Estimates, from a fitted model

ML-estimated a-axis lattice constant [Angstrom]:
Nd2Fe14.18Cr2.82 (R-3m, rhombohedral), 6.87
Gd26In9Nb8 (P4/mbm, tetragonal), 7.98
NaCoAsO4 (R-3, rhombohedral), 5.967
CsNa6TaO6 (R-3m, rhombohedral), 8.00
Rb3MnH5 (I4/mcm, tetragonal), 8.13
Cu2GeS4 (I-42m, tetragonal), 6.52
Zr11Ge18 (I-42d, tetragonal), 6.175
CuV1.95Cr0.05S4 (Fd-3m), 10.72
H2N (Fm-3m, cubic), 5.740
HgC2P2 (I-42d), 9.05
Nd3SiAgS7 (P63, hexagonal), 9.96
Ca6V9S22O2 (R-3, rhombohedral), 9.42
Li2Ge3SnO9 (P-3c1, trigonal), 7.22
Cs2RbMnF6 (Fm-3m, cubic), 8.29
Mn3Si0.07P0.93 (I-4, tetragonal), 9.40
CsCaBe2Au2O6F (P-31c, trigonal), 6.036
Ag2OsCl4O2 (I4/mmm), 8.06
Lu5Au3 (I4/mcm, tetragonal), 8.08
ScSbF6 (R-3, rhombohedral), 7.26
NaCdAs2HClO7 (P41212, tetragonal), 8.11
Cd6P5Cl7 (Pa-3, cubic), 8.27
SrInPt (P63/mmc), 6.71
HfPF (R-3m, rhombohedral), 3.904
Mn0.361Fe0.019Pb0.43Bi2.19Te4 (R-3m), 4.398
Sb2SiMo5 (I4/mcm), 8.15
Li2GePd (F-43m, cubic), 6.174
MnTe3O8 (Ia-3), 9.07
Pd3Rh2 (Fm-3m), 3.860
Y4MgCo (F-43m, cubic), 13.78
SnBr3 (R-3, rhombohedral), 7.89
ErTi2Fe10 (I4/mmm), 7.57
TiVFeS6 (P42/mnm, tetragonal), 4.096